Calculated results with some random noise added

Crystal & Symmetry & Case & Theory & Remark & Result \\
\hline
zinc-blende GaAs & - & tellurium substituting for arsenic next to a vacancy on the gallium site & approximate HSE06 & - & transition level above valence band (0/-1) 0.35 eV \\
4H-SiC & P63mc & B on C's site next to interstitial O & approximate HSE06 & - & transition level above valence band (+2/+1) -0.21 eV \\
monoclinic ZrO2 & - & Ga_Zr substitutional defect with interstitial F as its nearest neighbour & approximate HSE06 & Ga_Zr–F_i(+1) can rearrange into a lower defect; a lower state of Ga_Zr–F_i(+1) may be missing & transition level above valence band (+1/0) 0.5 eV \\
c-BN & - & complex of substitutional Be on the B sublattice and a vacancy on the N site & approximate HSE06 & - & transition level for 0/-1 relative to the VBM 5.16 eV \\
monoclinic HfO2 & - & complex of Lu at a site normally held by Hf and a single Lu atom replacing Hf at nearest-neighbour separation & approximate HSE06 & the host may rearrange around Lu_Hf–Lu_Hf(+1); a lower state of Lu_Hf–Lu_Hf(+1) may be missing; the host may rearrange around Lu_Hf–Lu_Hf(0) & transition level above valence band (+1/0) 0.36 eV \\
alpha-Al2O3 & R-3c & C-on-Al substitution and the La_Al substitutional defect side by side & approximate HSE06 & - & transition level above valence band (-1/-2) 5.49 eV \\
bulk 2H-MoS2 & - & O at a site normally held by S adjacent to the H_i defect & approximate HSE06 & - & transition level for +1/0 relative to the VBM 1.21 eV \\
silicon & - & Sn on Si's site next to a vacancy of Si & approximate HSE06 & - & +1/0 thermodynamic level (from VBM) 0.06 eV \\
HfZrO4 & Pc & single W atom replacing Hf and C substituting for O side by side, an ordered alloy & approximate HSE06 & some electrons of C_O–W_Hf(-4) may be the host's own & -2/-4 ionization level above the VBM 5.09 eV \\
α-GaN & - & O_N-V_N pair & approximate HSE06 & - & thermodynamic charge transition level (+4/+2) from the valence band 0.43 eV \\
beta-Ga2O3 & C2/m & nearest-neighbor pair of iron at a gallium site and an aluminum atom occupying a gallium site & approximate HSE06 & - & transition level above valence band (+1/0) 0.76 eV \\
wurtzite AlN & - & complex of Ca occupying one Al site and substitutional Si on the Al site at nearest-neighbour separation & approximate HSE06 & - & ε(+1/0) − E_V 1.11 eV \\
alpha-quartz SiO2 & - & N_O substitution paired with interstitial fluorine & approximate HSE06 & N_O–F_i can rearrange into a lower defect & position of the +1/0 level above the VBM 2.05 eV \\
HfSiO4 & I41/amd & H at an interstitial site in the first coordination shell of substitutional Ti on the Hf site & approximate HSE06 & - & ε(+1/0) − E_V 3.43 eV \\
wurtzite ZnO & - & V_O-V_O pair & approximate HSE06 & - & +2/0 thermodynamic level (from VBM) 1.35 eV \\